Machine-learning estimates, not calculations

- SrSn (010) with a Pd₇Se₄ (110) overlayer: ML-predicted r2SCAN+rVV10 work of separation 1.82 J/m²
- Fm-3m Pb(111) on P63mc InN(0001)A: ML-predicted r2SCAN+rVV10 (remark: this method failed a lab check: work of separation) work of separation 1.73 J/m²